Estimated by a model fitted to DFT

[surrogate r2SCAN+rVV10] CsAgO (110) grown on CuBSe₂ (101): interface separation energy = 0.68 J/m2
[surrogate r2SCAN+rVV10] Pnma BaCl2(001) on F-43m GaAs(111)A: interface separation energy = 0.45 J/m2
[surrogate r2SCAN+rVV10] CoAl (110)–Ru-ended RuSi (111) interface (remark: this method has passed no lab check, and failed one on pairs that react): work of interfacial separation per unit area = 3.58 J/m2
[surrogate r2SCAN+rVV10] ErSb (100) grown on Nb₃Ge (110): interface separation energy = 2.31 J/m2
[surrogate r2SCAN+rVV10] TaNi₂ (112) grown on Ti₅Al₂C₃ (0001): interface separation energy = 4.67 J/m2
[surrogate r2SCAN+rVV10] Pt(111) on N-ended Ta2N(0001) (ε-Fe2N structure) (remark: this method has passed no lab check, and failed one on pairs that react): work of interfacial separation per unit area = 2.52 J/m2
[surrogate r2SCAN+rVV10] Rh (001)–MoC (101̄1) interface (remark: this method has passed no lab check, and failed one on pairs that react): work of interfacial separation per unit area = 5.21 J/m2
[surrogate r2SCAN+rVV10] Pm-3m CoGa(110) on P63/mcm Hf5Ge3(10-11): interface separation energy = 3.13 J/m2
[surrogate r2SCAN+rVV10] YF₃ (010) grown on cubic HfO₂ (111): interface separation energy = 1.05 J/m2
[surrogate r2SCAN+rVV10] YB₁₂ (110) grown on cubic C (100) (remark: this method failed a lab check: work of separation): interface separation energy = 5.24 J/m2
[surrogate r2SCAN+rVV10] hexagonal NbN (101̄2) grown on Au (111): interface separation energy = 3.5 J/m2
[surrogate r2SCAN+rVV10] Ti₂O (011̄1) grown on Sr (101̄1): interface separation energy = 1.27 J/m2
[surrogate r2SCAN+rVV10] CaAgAs (101̄0) grown on BaSiF₆ (112̄0): interface separation energy = 0.58 J/m2
[surrogate r2SCAN+rVV10] Pm-3m CoAl(111) on R-3m Bi(0001): interface separation energy = 2.32 J/m2
[surrogate r2SCAN+rVV10] Pd₇Se₂ (001) grown on AlGaAs₂ (100) [zincblende (110)] (remark: this method failed a lab check: work of separation): interface separation energy = 2.03 J/m2
[surrogate r2SCAN+rVV10] Fd-3m MgIn2S4(100) on Pm-3m Sr3BiN(110): interface separation energy = 1.38 J/m2
[surrogate r2SCAN+rVV10] Fm-3m CoSi2(110) on I-4 BAsO4(100) (remark: this method failed a lab check: work of separation): interface separation energy = 1.09 J/m2
[surrogate r2SCAN+rVV10] Nb₅Te₄ (100) grown on LaMg₃ (110): interface separation energy = 0.89 J/m2
[surrogate r2SCAN+rVV10] Hf₂Ge (112) grown on InTaO₄ (010) (remark: this method failed a lab check: work of separation): interface separation energy = 2.8 J/m2
[surrogate r2SCAN+rVV10] Cmcm ScGe(001) on Immm Li2PdO2(001) (remark: this method failed a lab check: work of separation): interface separation energy = 1.39 J/m2
[surrogate r2SCAN+rVV10] CdCN₂ (112̄0) grown on ferroelectric orthorhombic ZrO₂ (210): interface separation energy = 1.39 J/m2
[surrogate r2SCAN+rVV10] K₂Pt (111) grown on NdAlO₃ (101̄1): interface separation energy = 0.93 J/m2
[surrogate r2SCAN+rVV10] AgLaOS (001) grown on NdSF (001): interface separation energy = 1.23 J/m2
[surrogate r2SCAN+rVV10] α-W (110) grown on YScO₃ (001) (remark: this method failed a lab check: work of separation): interface separation energy = 2.38 J/m2